ML-r2SCAN shifted to the HSE06 gap predicts that the lanthanum cadmium oxide La₂CdO₄ (Cmce) has a birefringence value (Δn) at λ = 589 nm of 0.06.

ML-r2SCAN+rVV10 predicts that the lanthanum manganese bismuth nitride La₆MnBi₂N (Fm3̄m) has a T_vis of a 10 nm film of 38 %.